Learned estimates of DFT results for possibly hypothetical materials (not simulated directly).

Task: estimate the ML-PBEsol result for Sn3Pr2O2 in Cmmm.
Answer: resistivity ρ at 300 K 28.5 μΩ·cm

Task: estimate the ML-PBEsol result for TcFe5GaB3 in P-1.
Answer: resistivity ρ at 300 K 91 μΩ·cm

Task: estimate the ML-r2SCAN result for Hf3Si4Sn3Ir3Rh3 in Cmm2.
Answer: resistivity ρ at 300 K 53 μΩ·cm

Q: What does ML-r2SCAN give for VNi in P63/mmc?
A: The resistivity ρ at 300 K is 36.8 μΩ·cm.

Task: estimate the ML-r2SCAN result for IrZr2Ge2 in C2/m.
Answer: resistivity ρ at 300 K 73 μΩ·cm

Task: estimate the ML-r2SCAN result for Zr4Sm3As4 in Immm.
Answer: resistivity ρ at 300 K 66 μΩ·cm

Q: What does ML-PBEsol give for Bi3Sc4S in Cmmm?
A: The resistivity ρ at 300 K is 35.0 μΩ·cm.

Q: What does ML-r2SCAN give for BeLa6Se5 in C2/m?
A: The resistivity ρ at 300 K is 38.9 μΩ·cm.

Task: estimate the ML-r2SCAN result for PdGeSe in Pca21.
Answer: resistivity ρ at 300 K 51 μΩ·cm

Q: What does ML-r2SCAN give for Sm9Ga4 in I4/m?
A: The resistivity ρ at 300 K is 220 μΩ·cm.

Task: estimate the ML-r2SCAN result for Cu2Ta in I4/mmm.
Answer: resistivity ρ at 300 K 12.9 μΩ·cm

Task: estimate the ML-PBEsol result for Pd2LaLiSb2 in P-3m1.
Answer: resistivity ρ at 300 K 35.9 μΩ·cm

Task: estimate the ML-r2SCAN result for GeAl12 in F-43m.
Answer: resistivity ρ at 300 K 7.5 μΩ·cm

Task: estimate the ML-PBEsol result for Mg12Ti2N3 in P-3m1.
Answer: resistivity ρ at 300 K 12.1 μΩ·cm

Q: What does ML-PBEsol give for NiV3N in Pm-3m?
A: The resistivity ρ at 300 K is 79 μΩ·cm.

Task: estimate the ML-PBEsol with spin–orbit coupling result for PtScSe in P3m1.
Answer: resistivity ρ at 300 K 60 μΩ·cm

Task: estimate the ML-r2SCAN result for CaPd4P3 in Pnma.
Answer: resistivity ρ at 300 K 76 μΩ·cm

Task: estimate the ML-r2SCAN result for AlRuCoSi in Pnma.
Answer: resistivity ρ at 300 K 8.8 μΩ·cm

Task: estimate the ML-PBEsol result for Al5PdY3 in P-62m.
Answer: resistivity ρ at 300 K 31.6 μΩ·cm

Q: What does ML-PBEsol give for Pd7Ge2Bi in I4/mmm?
A: The resistivity ρ at 300 K is 14.3 μΩ·cm.

Q: What does ML-PBEsol give for MoCoHfC in P63/mmc?
A: The resistivity ρ at 300 K is 64 μΩ·cm.

Task: estimate the ML-r2SCAN result for ThBiCa in I4mm.
Answer: resistivity ρ at 300 K 58 μΩ·cm

Q: What does ML-PBEsol with spin–orbit coupling give for Zn12Sc4As8P5 in P1?
A: The resistivity ρ at 300 K is 77 μΩ·cm.

Task: estimate the ML-r2SCAN result for Co4ZrCaSi4 in P-1.
Answer: resistivity ρ at 300 K 28.1 μΩ·cm

Q: What does ML-r2SCAN give for Ca3Ge2 in R-3?
A: The resistivity ρ at 300 K is 141 μΩ·cm.

Task: estimate the ML-r2SCAN result for IrCuBiO5 in Cc.
Answer: resistivity ρ at 300 K 86 μΩ·cm

Q: What does ML-PBEsol give for V3Al9Pr4B10C9 in C2/m?
A: The resistivity ρ at 300 K is 36.7 μΩ·cm.

Task: estimate the ML-r2SCAN result for NbTi4ON4 in I4/mmm.
Answer: resistivity ρ at 300 K 37.4 μΩ·cm

Task: estimate the ML-r2SCAN result for HfIr2Se in Cmcm.
Answer: resistivity ρ at 300 K 58 μΩ·cm

Task: estimate the ML-PBEsol with spin–orbit coupling result for IrPtBa2O2 in Pmmm.
Answer: resistivity ρ at 300 K 9.0 μΩ·cm

Q: What does ML-r2SCAN give for Ti12AlCa4 in Im-3m?
A: The resistivity ρ at 300 K is 157 μΩ·cm.

Q: What does ML-r2SCAN give for ZrTh4N5 in R-3m?
A: The resistivity ρ at 300 K is 24.8 μΩ·cm.